Values estimated by a neural network for possibly hypothetical materials.

Calculations on the dilute limit of Mn doping in fcc Ag with ML-r²SCAN yield a solution energy E_sol (elemental solute reference) of 0.21 eV.